Estimates for ideal, clean interfaces

Crystal, Method, Remark, Work of separation [J/m²]
film of Rh(111) on AlN(11−20), ML-r2SCAN+rVV10, this method failed its lab check, 2.54
Fm-3m TaN(100) on Pnma CaSnO3(001), ML-r2SCAN+rVV10, this method failed a lab check: work of separation, 3.07
hexagonal WC(10-10)/orthorhombic DyCl3(001) stack, ML-r2SCAN+rVV10, this method failed a lab check: work of separation, 0.22
orthorhombic Sr2Ta2O7(010)/orthorhombic ZrGeTe4(010) stack, ML-r2SCAN+rVV10, -, 0.24
Mg(0001) on W2B(101) (CuAl2 structure), ML-r2SCAN+rVV10, "this method has passed no lab check, and failed one on pairs that react", 2.81
rhombohedral Bi4Se3(0001)/trigonal CaO2H2(0001) stack, ML-r2SCAN+rVV10, this method failed a lab check: work of separation, 0.24
tetragonal ZnGeAs2(101)/tetragonal Sr2ZnN2(110) stack, ML-r2SCAN+rVV10, -, 0.94
Cmcm Nb2B3(111) on P-6m2 TaN(10-10), ML-r2SCAN+rVV10, -, 2.12
C2/m Pt3Si(110) on P21/c TaON(100), ML-r2SCAN+rVV10, this method failed a lab check: work of separation, 1.5
Sr(001) on NaTaO3(001) (orthorhombic perovskite structure), ML-r2SCAN+rVV10, this method failed a lab check: a work of adhesion's change between two substrates, 1.12
P42/nmc ZrO2(001) on P4/nmm CaHI(001), ML-r2SCAN+rVV10, -, 0.23
Fddd Ag2SeO4(011) on Pnma LaInO3(100), ML-r2SCAN+rVV10, -, 1.26
TiSi2(010) (Fddd)/rhombohedral RbLaS2(0001) stack, ML-r2SCAN+rVV10, this method failed a lab check: work of separation, 0.33
cubic ErMg(100)/tetragonal YSi2(001) stack, ML-r2SCAN+rVV10, -, 2.98
cubic TmIn3(100)/hexagonal Na3Sb(0001) stack, ML-r2SCAN+rVV10, this method failed a lab check: work of separation, 0.72
hexagonal NbN(10-10)/cubic LaH2(110) stack, ML-r2SCAN+rVV10, -, 1.93
film of Ba(110) on RuB2(110), ML-r2SCAN+rVV10, "this method has passed no lab check, and failed one on pairs that react", 2
tetragonal BaS3(100)/cubic SrS(100) stack, ML-r2SCAN+rVV10, -, 0.45
cubic TiRe(111)/rhombohedral GeTe(11-20) stack, ML-r2SCAN+rVV10, this method failed a lab check: work of separation, 3.3
hexagonal NiSb(0001)/orthorhombic BaZnOS(110) stack, ML-r2SCAN+rVV10, this method failed a lab check: work of separation, 1.73
trigonal Pd3P2S8(0001)/rhombohedral CrGeTe3(0001) stack, ML-r2SCAN+rVV10, -, 0.16
cubic Yb(111)/tetragonal Nb5Si3(110) stack, ML-r2SCAN+rVV10, -, 2.42
tetragonal SnO(001)/cubic MgO(100) stack, ML-r2SCAN+rVV10, -, 0.31
Fm-3m Pd(111) on R3m NiS(02-21), ML-r2SCAN+rVV10, -, 2.5
Fm-3m TaN(100) on I-42d ZnSnP2(110), ML-r2SCAN+rVV10, this method failed a lab check: work of separation, 1.53
Fm-3m Au(100) on I-42d CdSnAs2(110), ML-r2SCAN+rVV10, this method failed a lab check: work of separation, 1.53
hexagonal Ru(0001)/tetragonal ZnSiAs2(110) stack, ML-r2SCAN+rVV10, this method failed a lab check: work of separation, 2.74
rhombohedral TlBiS2(0001)/cubic Li2O(111) stack, ML-r2SCAN+rVV10, -, 0.2
hexagonal MoC(11-20)/orthorhombic SrCO3(001) stack, ML-r2SCAN+rVV10, this method failed a lab check: work of separation, 1.49
film of Na(110) on NaCl(110), ML-r2SCAN+rVV10, this method failed a lab check: a work of adhesion's change between two substrates, 0.33
monoclinic Nb6C5(11-1)/TiO2(100) (P4_2/mnm) stack, ML-r2SCAN+rVV10, this method failed a lab check: work of separation, 1.96
orthorhombic Co2Si(001)/orthorhombic Cu2GeTe3(121) stack, ML-r2SCAN+rVV10, -, 2.36